Zn₀.₇₅Cd₀.₂₅Se₀.₆₂₅Te₀.₃₇₅/Hg₀.₃₇₅Zn₀.₆₂₅Se₀.₄₃₇₅S₀.₅₆₂₅ heterostructure, coherently strained to (001)-oriented CdS₀.₅₆₂₅Te₀.₄₃₇₅ / ML-HSE06 + SOC (remark: this method failed a lab check) / valence band step from Hg₀.₃₇₅Zn₀.₆₂₅Se₀.₄₃₇₅S₀.₅₆₂₅ to Zn₀.₇₅Cd₀.₂₅Se₀.₆₂₅Te₀.₃₇₅ 0.22 eV
CaNaKO₂ (C2/c, monoclinic) / ML-r2SCAN / static εr 9.5
film of Lu₃Nb on a-ZrO₂ / ML-r2SCAN (remark: a learned potential made the glass) / work of separation W_sep without relaxation 4.71 J/m2
interface between Lu and diamond(110) / ML-r2SCAN / interface energy 2.49 J/m2
ZnPt₃B (R3̄m, rhombohedral) / ML-r2SCAN / electrical resistivity at 300 K 32.5 μΩ-cm
Ag₂CeCaBaS₅ (P1̄, triclinic) / ML-r²SCAN+rVV10 / enthalpy of formation -1.67 eV per atom
Ir₂ZnW (Cmcm, orthorhombic), neutral vacant Zn site, Zn-rich limit / ML-r2SCAN / formation enthalpy 1.63 eV
GaRhMn₂ (F4̄3m, cubic) / ML-r2SCAN / elastic shear modulus 46.5 GPa